A fitted model's guesses for known or invented materials (not simulated directly)

crystal	symmetry	functional	remark	result
CaCu2Ga	P63/mmc	ML-r²SCAN	-	shear modulus G 33.1 GPa
MnNa2O4	Pnma, orthorhombic	ML-HSE06	-	electronic part of the relative permittivity (ε_el) 2.96
Cu2O5S	I41/amd, tetragonal	ML-r²SCAN+U	without LO-TO splitting	highest-frequency Γ mode without LO–TO splitting 1183 cm-1
silicon yttrium oxynitride glass (Si0.96Y0.04O0.574N0.937)	-	ML-r²SCAN	a learned potential made the glass	static relative permittivity ε_r 7.39